Estimates, from a fitted model

Columns: ML-estimated band gap [electron-volts]; ML-estimated thermal conductivity k [W m⁻¹ K⁻¹]
Sr3SeO5 | 4.28 1.8
ZnGeSb2 | 0.54 7.4
trigonal AgP2Se6I (P-31c, trigonal) | 1.81 0.77
RbGeGaO4 | 5.29 2.9
FeSb2O4F | 2.11 2.0
K2AuAsSe4 | 1.52 0.59
Lu0.95Gd0.05Cd4B3O10 | 3.74 2.3
TaCu2.97Ag0.03S4 | 2.80 3.5
Ca(YS2)2 | 2.97 2.4
Rb1.44Mn7.3Ti0.7O16 | 1.38 2.8
Ti2Zn3Se5F4 | 1.33 1.6
LiTi0.95Ge0.05Se2 | 0.64 1.2
Li2Sc2SiS6 | 2.85 2.0
Ga1.5Cu0.6S2.4 | 2.41 4.0
CsAl2F7 | 10.91 2.6
Rb2PdSe10 | 1.47 0.77